Approximate values from a learned model for materials that may not exist

| crystal | space group | system | method | surface energy per unit area [J/m^2] |
|---|---|---|---|---|
| GeIrO4 | Pmma | (100) surface | ML-r2SCAN meta-GGA | 1.2 |
| Ca4C3 | P2/m | (100) surface | ML-r2SCAN meta-GGA | 0.5 |
| Y3Tm16HfN20 | P-3m1, trigonal | (0001) surface | ML-r2SCAN meta-GGA | 1.5 |
| ordered Ti2Si3Se0.5S0.5 | Amm2, orthorhombic | (001) surface | ML-r2SCAN meta-GGA | 0.2 |
| ScHfAl | P-6m2 | (0001) surface | ML-DFT (PBEsol) | 1.7 |
| HfNb3Co8 | R3m, rhombohedral | (0001) surface | ML-r2SCAN meta-GGA | 2.6 |
| KTbGeS4 | P21, monoclinic | (110) surface | ML-r2SCAN+rVV10 | 0.4 |
| LaBiSb | Cmce | (100) surface | ML-r2SCAN+rVV10 | 0.8 |
| Li4PbNiO6 | C2, monoclinic | (100) surface | ML-r2SCAN+rVV10 | 1.1 |
| Sn2C4N2O | Pa-3, cubic | (111) surface | ML-r2SCAN meta-GGA | 0.2 |
| Hf2Dy3N4 | C2/m, monoclinic | (30-1) surface | ML-r2SCAN meta-GGA | 1.4 |
| HgTe (mercury telluride) | Fm-3m, cubic | (100) surface | ML-r2SCAN+rVV10 | 0.4 |